Machine-learning estimates, not calculations

When the ZnAl2Te4 (100)/PrOI (001) interface is calculated with surrogate r2SCAN+rVV10, the W_sep is 0.2 J/m².

When the NiGe (001)/P (010) interface is calculated with surrogate r2SCAN+rVV10 (remark: this method failed a lab check: work of separation), the W_sep is 0.8 J/m².

We ran surrogate r2SCAN+rVV10 on the Re (10-11)/Nb21S8 (100) interface and found that its W_sep is 4.6 J/m².

We ran surrogate r2SCAN+rVV10 on P63/mmc Ru(10-10) on C2/c GdNbO4(110) (remark: this method failed a lab check: work of separation) and found that its W_sep is 1.3 J/m².

We ran surrogate r2SCAN+rVV10 on the CuAl2 (211)/Th3P4 (110) interface (remark: this method failed a lab check: work of separation) and found that its W_sep is 1.9 J/m².

We ran surrogate r2SCAN+rVV10 on the CuGaS2 (101)/CaZnF4 (101) interface and found that its W_sep is 1 J/m².

When Pca21 ZrO2(110) on Fm-3m Mg2Ge(110) is calculated with surrogate r2SCAN+rVV10, the W_sep is 1.7 J/m².

We ran surrogate r2SCAN+rVV10 on the Ti2GaN (0001)/Al (111) interface and found that its W_sep is 4 J/m².

When Ru (0001)/GaN (11−20) is calculated with surrogate r2SCAN+rVV10 (remark: this method failed its lab check), the W_sep is 2.5 J/m².

We ran surrogate r2SCAN+rVV10 on the ScPt3 (100)/AgCl (100) interface (remark: this method failed a lab check: work of separation) and found that its W_sep is 1.8 J/m².

We ran surrogate r2SCAN+rVV10 on the Pd4S (001)/Ni2Si (001) interface and found that its W_sep is 4.4 J/m².

When the ScPt (111)/Fe (110) interface is calculated with surrogate r2SCAN+rVV10, the W_sep is 3.2 J/m².